Values estimated by a neural network for materials that may not exist (not simulated directly)

Compound & Method & Remark & Result \\
\hline
AlAs0.6875P0.3125/Al0.125Ga0.875As0.5625P0.4375, strained to GaAs (001) & ML-HSE06+SOC & this method failed a lab check & CBO (Al0.125Ga0.875As0.5625P0.4375 relative to AlAs0.6875P0.3125) 0.3 eV \\
AlAs/In0.5Al0.3125Ga0.1875P, strained to InSb (001) & ML-HSE06+SOC & this method failed a lab check & CBO (In0.5Al0.3125Ga0.1875P relative to AlAs) -0.1 eV \\
In0.5625Ga0.4375As/In0.1875Al0.8125As0.9375Sb0.0625, strained to InP (001) & ML-HSE06+SOC & this method failed a lab check & CBO (In0.1875Al0.8125As0.9375Sb0.0625 relative to In0.5625Ga0.4375As) 0.8 eV \\
ZnS0.5625Se0.4375/Al0.6875Ga0.3125P, strained to Al0.25Ga0.75P (110) & ML-HSE06+SOC & this method failed a lab check & CBO (Al0.6875Ga0.3125P relative to ZnS0.5625Se0.4375) -0.2 eV \\